Estimates from a network trained on simulations for real and hypothetical materials (not simulated directly)

formula & symmetry & theory & estimated onset above band gap [eV] \\
\hline
rubidium tetrathiomolybdate (Rb$_{2}$MoS$_{4}$) & Pnma, #62 & ML-r²SCAN+rVV10 shifted to the HSE06 gap & 0.154 \\